Rough figures, taken from calculations and perturbed at random

[approximate r2SCAN] Pt [Fm-3m], H interstitial, fcc: migration enthalpy (in all three dimensions) = 0.57 eV
[approximate HSE06] rutile SnO₂, vanadium interstitial migration, charge state +4, unpaired electrons: 1: E_mig along [0 0 1] = 0.78 eV
[approximate HSE06] HfZrO4 [Pc], Al at a site normally held by Hf and Al on the Zr sublattice side by side, an ordered alloy (remark: the host may rearrange around Al_Hf–Al_Zr(0)): fixed-charge binding energy for Al_Hf(0) + Al_Zr(0) → Al_Hf–Al_Zr(0) = 1.42 eV
[approximate HSE06] α-quartz SiO2 [P3221], hydrogen atom at an interstitial site beside carbon on the silicon site: depth of the +1/-1 level below the CBM = 2.97 eV
[approximate HSE06] polar orthorhombic HfO2 [Pca21], nearest-neighbor pair of a H_i interstitial and a Zr atom occupying a Hf site: binding energy, neutral complex from neutral partners = 0.18 eV
[approximate HSE06] wurtzite GaN, Mg on Ga's site next to interstitial Li: binding energy (positive if they attract) (Mg_Ga(-1) + Li_i(+1) → Mg_Ga–Li_i(0)) = 0.51 eV
[approximate HSE06] InGaZnO4 [P2/m], Si atom occupying a Ga site paired with Zn on the Ga site, an ordered alloy: transition level for +1/0 relative to the VBM = 0.13 eV
[approximate HSE06] silicon, substitutional P on the Si sublattice next to an extra, interstitial Si atom (remark: P_Si–Si_i(0) has rearranged away from the named sites): binding energy (positive if they attract) (P_Si(+1) + Si_i(-1) → P_Si–Si_i(0)) = 1.65 eV
[approximate HSE06] cubic Y2O3 [Ia-3], 1NN complex of N at a site normally held by O with substitutional Al on the Y site: ε(+3/+2) above the valence band maximum = 1.36 eV
[approximate HSE06] zinc-blende GaAs, As on Ga's site next to Mg on Ga's site: distance of the 0/-1 level below the conduction band = 0.22 eV
[approximate HSE06] monoclinic ZrO2, Cl on O's site next to a vacancy of O (remark: Cl_O–v_O(+5) may not be converged): energy of the +5/+3 transition above the valence band top = 0.43 eV
[approximate r2SCAN] GaSb, Si interstitial carrying total charge +2, zinc-blende: migration barrier (in all three dimensions) = 1.45 eV
[approximate r2SCAN] InP [F-43m], N migration by the interstitial mechanism, zinc-blende, charge +1, unpaired electrons: 2 (remark: If the spin changes on the way, to 0 unpaired electrons, the barrier in r2SCAN could be as low as 1.08 eV; If the spin changes on the way, to 0 unpaired electrons, the barrier in HSE06 could be as low as 1.18 eV): migration barrier (in all three dimensions) = 1.77 eV
[approximate HSE06] diamond-cubic Ge [Fd-3m], B at a Ge site next to N replacing a Ge atom: binding energy for B_Ge(-1) + N_Ge(0) → B_Ge–N_Ge(-1) = -0.65 eV
[approximate HSE06] 2H-AlN, Al vacancy (remark: v_Al can rearrange into a lower defect): position of the -2/-3 level above the VBM = 3.31 eV
[approximate r2SCAN] Rh [Fm-3m], vacancy-mediated Ru diffusion, fcc, on Rh's site, paired with a vacancy of Rh: migration barrier (in all three dimensions) = 1.88 eV